Rough figures, taken from calculations and perturbed at random.

We report the approximate r2SCAN+rVV10 with HSE06 band edges p-type SBH for scandium(0001)/single-layer gallium selenide (remark: the sheet didn't stay whole; this method failed a lab check: a barrier's change between two contacts, against spectra) as 1.26 eV.
The approximate HSE06 value of the binding energy Eb (neutral defects, positive if bound) for an Y_{Hf}-Ga_{Hf} pair in monoclinic HZO (Pc, no. 7, long-range-ordered alloy) (remark: the host may rearrange around Ga_Hf–Y_Hf(0)) is about 0.22 eV.
In the case of C for Si in plane 2 (site 4, with 3 Ti and 3 Si as neighbours) at a contact of amorphous Ti0.50Si0.50 on Si, sample 14, the electron barrier height shift from approximate r2SCAN (Ansatz, unrelaxed) is -0.10 eV.
As for Ga substituting for Ge or Si at the interface between Si₀.₅Ge₀.₅ and the Ge(001) substrate (sheet concentration of 1.55×10¹⁴ atoms/cm²) (remark: the alloy is an ordered stand-in), the solute partitioning energy from germanium into Si₀.₅Ge₀.₅ with approximate HSE06 comes out at about 0.16 eV.
Result for Al for Si in plane 3 (site 3, with 4 Si as neighbours) at a contact of amorphous Ti0.50Si0.50 on Si, wide sample 3, approximate HSE06 with spin–orbit coupling level, segregation energy ΔE_seg vs. bulk: about -1.08 eV.
Within approximate r2SCAN, the migration barrier within the (0 0 1) plane for Pdᵢ diffusion in hexagonal silicon carbide (P6₃mc, no. 186, 4H, charge state 0) comes to 0.60 eV.
Method: approximate HSE06; property: energy to transfer the dopant from the In₀.₅Al₀.₅As interior to the interface; structure: nitrogen occupying the arsenic site at the boundary between the In₀.₅Al₀.₅As layer and the underlying In₀.₅Ga₀.₅As(001) (sheet concentration of 1.44×10¹⁴ atoms/cm²); value: 0.0 eV.
With approximate r2SCAN, the lowest energy found relative to the nearest-neighbour configuration for defects 3.88 Å apart in charge state -4 for a Mg_{Zr}-C_{O} pair in monoclinic zirconia (P2₁/c, no. 14) is about -0.75 eV.
The approximate HSE06 prediction for the binding energy Eb (neutral defects, positive if bound) of a S_{C}-Ga_{Si} pair in 4H-silicon carbide is 3.17 eV.
With approximate r2SCAN+rVV10 with HSE06 band edges, the n-type SBH for Mo(110) on KTaO3(110) (cubic perovskite structure) is about -0.2 eV.
Note on Mg in the W matrix (T = 900 K): GB segregation energy at the energetically preferred site with approximate r2SCAN is about -0.98 eV.
Approximate r2SCAN+rVV10 with HSE06 band edges | Mo0.75W0.25Se2 on MoTeSe | conduction band step from MoTeSe to Mo₀.₇₅W₀.₂₅Se₂ | about 0.38 eV
Going by approximate r2SCAN, the GB segregation energy at the energetically preferred site for Ag in the Pt matrix (T = 500 K) should be -0.3 eV.
According to approximate r2SCAN, the energy of vacancy formation for Ta-vacancy-assisted migration of Ta-site Pd in cubic tantalum (Im3̄m, no. 229, bcc) equals 3.03 eV.
In this work, the migration barrier Em in the [0 0 1] direction for Znᵢ diffusion in hexagonal silicon nitride (P6₃/m, no. 176, β-phase, charge state 0) at the approximate r2SCAN level is 0.21 eV.
